Approximate values from a learned model.

Compound & Method & Remark & Estimated band gap excluding tail states [eV] \\
\hline
amorphous Ge22Si12Te66 & ML-HSE06 & a learned potential made the glass & 1.4 \\
amorphous As30Zr21Ga13Te25Se11 & ML-HSE06 & a learned potential made the glass & 1.9 \\